# Values estimated by a neural network

Zn2GeTe4 [P212121] by ML-G0W0 with spin-orbit coupling => estimated band gap E_g 1.20 eV
NiK2P2 [Cmcm, no. 63] by ML-GW (G₀W₀@r2SCAN) => estimated band gap E_g 1.10 eV